About these data: all values are estimated by a machine-learned model of the named method and are neither calculated nor measured. Some random noise has been added.

The ML-DFT (r2SCAN) result for the segregation energy (minimum dopant energy over interface sites minus its energy within the semiconductor) of interstitial boron placed at the Ir2Si-on-Si(110) interface (remark: an idealized interface) is -3.50 eV.
For the complex binding energy (isolated defects minus complex) for neutral pair from neutral constituents for an Al interstitial adjacent to a Pt interstitial in 2H-tungsten(IV) selenide, the ML-hybrid DFT (HSE06) value is 0.8 eV.
For the pairing energy (> 0 is attractive) for neutral pair from neutral constituents for a defect pair of Ba substituting for Ca and an interstitial W atom in cubic CaF2, the ML-hybrid DFT (HSE06) value is about 0.95 eV.
For the minimum segregation energy (interface minus semiconductor interior, at the most favourable site) for hafnium at an interstitial site placed at the IrGe-on-Si(111) interface (remark: an idealized interface), the ML-DFT (r2SCAN) value is about -4.0 eV.
The predicted complex binding energy for neutral pair from neutral constituents (positive means attraction) for Si replacing Hf neighboring Ga replacing Hf in monoclinic HfZrO4 (HZO) (Pc, ordered arrangement of the alloy atoms), using ML-hybrid DFT (HSE06), is about 0.9 eV.
In the ML-hybrid DFT (HSE06) description of a defect pair of Si substituting for Zn and Ta substituting for In in ZnGaInO4 (#10, long-range-ordered alloy), the pair binding energy (neutral pair from neutral constituents, energy cost of separating the pair) is -1.2 eV.
Note on a B–Mn defect pair (B_i–Mn_i) in hexagonal lanthanum oxide: complex binding energy for neutral defects (> 0 is attractive) with ML-hybrid DFT (HSE06) is 2.28 eV.
Within the ML-hybrid DFT (HSE06) approximation, the complex binding energy (positive means attraction) for neutral pair from neutral constituents for bromine substituting for nitrogen next to arsenic substituting for nitrogen in β-silicon nitride takes the value 0.9 eV.
The complex binding energy for neutral pair from neutral constituents (positive means attraction) for La on Si's site next to interstitial W in diamond cubic Si (Fd-3m), according to ML-hybrid DFT (HSE06), is about 2.4 eV.
Using ML-hybrid DFT (HSE06), we find that the binding energy (positive if they attract) (between neutral defects) for the Cl_Ge–Hf_Ge pair in Ge is about 2.19 eV.
We consider Sn(100)/Pd2Si(10-11) with chlorine at an areal density of 6.3 nm^-2 between film and substrate (remark: not checked against measurements), for which the ML-DFT (r2SCAN) relaxed film-substrate work of separation is 0.4 J/m^2.
For reference, the ML-DFT (r2SCAN) dopant segregation energy for the titanium interstitial at the plane of contact between Ti3Sb and Si(001) (remark: an idealized interface) is -1.7 eV.
The table lists the ML-hybrid DFT (HSE06) binding energy Eb for neutral defects (energy released on pairing) for a nearest-neighbor Ba_B–Cu_i pair in zinc blende AsB as 2.12 eV.
The ML-hybrid DFT (HSE06) result for the binding energy (positive if bound) for neutral pair from neutral constituents of a pair made of N in an interstitial position and an As-on-O substitution (N_i–As_O) in rutile tin dioxide (P42/mnm) is about 3.4 eV.
The ML-DFT (r2SCAN) functional places the film-substrate work of separation (including relaxation, with the impurity remaining on the surface where it is more stable) for NiAl(110) bonded to YF3(010) with 1.3e15 oxygen atoms per square centimetre in between (remark: not checked against measurements) at 0.9 J/m^2.
The ML-DFT (r2SCAN) prediction for the impurity-modified work of separation of an overlayer of CuPd(110) on ZnGa2O4(001) with carbon at an areal density of 2.9 nm^-2 at the buried interface (remark: not checked against measurements) is 1.24 J/m^2.
